ML estimates (not calculations).

* rubidium magnesium zinc fluoride Rb2MgZnF6 (P4/mmm): ML-r²SCAN shifted to the HSE06 gap photovoltaic efficiency limit of a 0.5 μm film from direct optical transitions 0.0 %
* Tl2UGeSe4 (P2/m): ML-r²SCAN+rVV10 shifted to the HSE06 gap photovoltaic efficiency limit of a 0.5 μm film from direct optical transitions 18.5 %
* C4H4CaO6 (C2/c): ML-r²SCAN+rVV10 shifted to the HSE06 gap photovoltaic efficiency limit of a 0.5 μm film from direct optical transitions 0.0 %
* calcium tin oxide CaSn2O5 (Cmcm): ML-r²SCAN shifted to the HSE06 gap photovoltaic efficiency limit of a 0.5 μm film from direct optical transitions 0.5 %
* Li-Nb-Co-Ga compound LiNbCoGa (F-43m): ML-r²SCAN shifted to the HSE06 gap photovoltaic efficiency limit of a 0.5 μm film from direct optical transitions 18.3 %
* LaH24Se24O6 (P-1): ML-r²SCAN+rVV10 shifted to the HSE06 gap photovoltaic efficiency limit of a 0.5 μm film from direct optical transitions 20.9 %
* RbFePS3O2 (P2_1/c): ML-r²SCAN shifted to the HSE06 gap photovoltaic efficiency limit of a 0.5 μm film from direct optical transitions 1.9 %
* BeP2O6 (C222_1): ML-r²SCAN shifted to the HSE06 gap photovoltaic efficiency limit of a 0.5 μm film from direct optical transitions 0.0 %
* Tb2PaSe5 (Pnma): ML-r²SCAN+rVV10 shifted to the HSE06 gap photovoltaic efficiency limit of a 0.5 μm film from direct optical transitions 27.5 %
* K3H2Br (P-3m1): ML-r²SCAN+rVV10 shifted to the HSE06 gap photovoltaic efficiency limit of a 0.5 μm film from direct optical transitions 0.0 %
* cesium plutonium oxide Cs4PuO5 (I4/m): ML-r²SCAN shifted to the HSE06 gap photovoltaic efficiency limit of a 0.5 μm film from direct optical transitions 1.3 %
* Fr10K6Rb4Zn5Sb10 (I-4): ML-r²SCAN+rVV10 shifted to the HSE06 gap photovoltaic efficiency limit of a 0.5 μm film from direct optical transitions 25.6 %
* LaCo(VO4)2 (C2/m): ML-r²SCAN shifted to the HSE06 gap photovoltaic efficiency limit of a 0.5 μm film from direct optical transitions 0.5 %
* Al3SiBiBr7F9 (P-1): ML-r²SCAN shifted to the HSE06 gap photovoltaic efficiency limit of a 0.5 μm film from direct optical transitions 0.0 %
* rubidium potassium sodium iodide RbK2Na3I6 (C2/m): ML-r²SCAN+rVV10 shifted to the HSE06 gap photovoltaic efficiency limit of a 0.5 μm film from direct optical transitions 0.0 %
* Cs2RbPb2Br7 (I4/mmm): ML-r²SCAN+rVV10 shifted to the HSE06 gap photovoltaic efficiency limit of a 0.5 μm film from direct optical transitions 15.4 %
* Ba2Mn3Fe8Sb2O22 (C2/m): ML-r²SCAN+U shifted to the HSE06 gap photovoltaic efficiency limit of a 0.5 μm film from direct optical transitions 11.8 %
* Na2MnZr2O6 (C2/m): ML-r²SCAN shifted to the HSE06 gap photovoltaic efficiency limit of a 0.5 μm film from direct optical transitions 0.1 %
* CsPuPo4 (P4/nbm): ML-r²SCAN+rVV10 shifted to the HSE06 gap photovoltaic efficiency limit of a 0.5 μm film from direct optical transitions 18.6 %
* ZnTi(SeO4)3 (R3c): ML-r²SCAN shifted to the HSE06 gap photovoltaic efficiency limit of a 0.5 μm film from direct optical transitions 0.0 %
* CsRbNa4Np2Te4S4 (P-1): ML-r²SCAN+rVV10 shifted to the HSE06 gap photovoltaic efficiency limit of a 0.5 μm film from direct optical transitions 26.7 %
* TeS2 (P2_1): ML-r²SCAN+rVV10 shifted to the HSE06 gap photovoltaic efficiency limit of a 0.5 μm film from direct optical transitions 15.0 %
* silver potassium cadmium antimonide Ag2K2CdSb2 (R-3m): ML-r²SCAN+rVV10 shifted to the HSE06 gap photovoltaic efficiency limit of a 0.5 μm film from direct optical transitions 15.9 %
* Cs2TiBr6 (Fm-3m): ML-r²SCAN+rVV10 shifted to the HSE06 gap photovoltaic efficiency limit of a 0.5 μm film from direct optical transitions 5.8 %
* Ge2OsSi21O48 (P1): ML-r²SCAN shifted to the HSE06 gap photovoltaic efficiency limit of a 0.5 μm film from direct optical transitions 0.4 %
* Mn3OF5 (R3): ML-r²SCAN+U shifted to the HSE06 gap photovoltaic efficiency limit of a 0.5 μm film from direct optical transitions 22.8 %
* NaCr2ScO8 (I-4m2): ML-r²SCAN+U shifted to the HSE06 gap photovoltaic efficiency limit of a 0.5 μm film from direct optical transitions 1.3 %
* indium chromium selenide InCrSe3 (R-3): ML-r²SCAN+rVV10 shifted to the HSE06 gap photovoltaic efficiency limit of a 0.5 μm film from direct optical transitions 20.2 %
* bismuth zinc fluoride Bi2ZnF12 (P-1): ML-r²SCAN+rVV10 shifted to the HSE06 gap photovoltaic efficiency limit of a 0.5 μm film from direct optical transitions 0.0 %
* BaGe2S2Se (Cmc2_1): ML-r²SCAN+rVV10 shifted to the HSE06 gap photovoltaic efficiency limit of a 0.5 μm film from direct optical transitions 19.9 %
* zinc indium fluoride ZnIn2F8 (C2/m): ML-r²SCAN+U shifted to the HSE06 gap photovoltaic efficiency limit of a 0.5 μm film from direct optical transitions 0.0 %
* rubidium copper chloride RbCuCl4 (C2/c): ML-r²SCAN+rVV10 shifted to the HSE06 gap photovoltaic efficiency limit of a 0.5 μm film from direct optical transitions 23.4 %